These calculated values have been blurred a little, so none is exact

approximate HSE06 run on 4H-SiC, interstitial C finished: thermodynamic +1/0 level above the valence band = 2 eV